ML estimates for materials that may not exist (not simulated directly)

Formula, Symmetry, Method, Energy separation to the next valence band of the same spin [eV]
MnZnCsF₆, Imma, ML-r²SCAN+U, 0.48